These calculated values have been blurred a little, so none is exact

monoclinic ZrO2 in P21/c, no. 14, defect pair of a substitutional hafnium impurity at the zirconium site and a substitutional calcium impurity at the zirconium site by approximate HSE06 (remark: the host may rearrange around Ca_Zr–Hf_Zr(0)) -> trap level Et − Ev (0/2-) 1.13 eV
alpha-Al2O3, defect pair of a substitutional zirconium impurity at the aluminum site and a substitutional hafnium impurity at the aluminum site by approximate HSE06 (remark: some electrons of Hf_Al–Zr_Al(-3) may be the host's own) -> trap level Et − Ev (2-/3-) 8.17 eV